Estimates from a network trained on simulations for real and hypothetical materials (not first-principles results):

ML-r2SCAN+rVV10 gives a LaMg2(110)/hexagonal NbN(10-10) stack, lattice match 3 (remark: this method failed a lab check) a work of separation W_sep of 2.46 J m-2.
ML-r2SCAN+rVV10 predicts that a Ba2ZrO4(001)/Ge(110) stack, lattice match 3 (remark: this method failed a lab check) has a work of separation W_sep of 0.68 J m-2.
ML-r2SCAN+rVV10 predicts that a CaMgC2O6(10-14)/BaO(100) stack (remark: this method failed a lab check) has a work of separation W_sep of 0.55 J m-2.
ML-r2SCAN+rVV10 predicts that P-6m2 WC(10-10) on P-3m1 Ni2In3(0001) (remark: this method failed a lab check) has a work of separation W_sep of 2.55 J m-2.
ML-r2SCAN+rVV10 predicts that a Cr2AlC(0001)/YPd3(100) stack (remark: this method failed a lab check) has a work of separation W_sep of 4.54 J m-2.
ML-r2SCAN+rVV10 predicts that a Sr(10-10)/TiS3(001) stack (remark: this method failed a lab check) has a work of separation W_sep of 2.50 J m-2.
ML-r2SCAN+rVV10 gives an Ag2O3(010)/NiMnSb(111) stack (remark: this method failed a lab check) a work of separation W_sep of 5.33 J m-2.
ML-r2SCAN+rVV10 gives a NaCl(110)/CuAu3(111) stack (remark: this method failed a lab check) a work of separation W_sep of 0.59 J m-2.
ML-r2SCAN+rVV10 predicts that a CuS(0001)/GaP(111)A stack, lattice match 2 (remark: this method failed a lab check) has a work of separation W_sep of 1.43 J m-2.
ML-r2SCAN+rVV10 predicts that a Si(111)/MgB4(100) stack (remark: this method failed a lab check) has a work of separation W_sep of 1.95 J m-2.
ML-r2SCAN+rVV10 gives an AlF3(01-12)/Ti2GaN(10-10) stack (remark: this method failed a lab check) a work of separation W_sep of 0.83 J m-2.
ML-r2SCAN+rVV10 predicts that P6/mmm ZrB2(0001) on Pm-3m AuZn(100) (remark: this method failed a lab check) has a work of separation W_sep of 4.02 J m-2.
ML-r2SCAN+rVV10 gives a MgWO4(110)/LiCl(100) stack (remark: this method failed a lab check) a work of separation W_sep of 0.42 J m-2.
ML-r2SCAN+rVV10 predicts that a Mg2SiO4(100)/cubic GeTe(100) stack (remark: this method failed a lab check) has a work of separation W_sep of 0.61 J m-2.
ML-r2SCAN+rVV10 gives a PbCl2(001)/hexagonal CdS(0001)A stack (remark: this method failed a lab check) a work of separation W_sep of 0.53 J m-2.
ML-r2SCAN+rVV10 predicts that Pm-3m ScAl3(110) on I4/mmm Bi2O2Se(101) (remark: this method failed a lab check) has a work of separation W_sep of 1.79 J m-2.